Approximate values from a learned model (not calculations)

- Ti2Ga3 on diamond(001): ML-r²SCAN with HSE06 band edges (remark: this method failed a lab check) n-SBH 3.82 eV
- VN on 6H-SiC(0001): ML-r²SCAN with HSE06 band edges (remark: this method failed a lab check) n-SBH 1.56 eV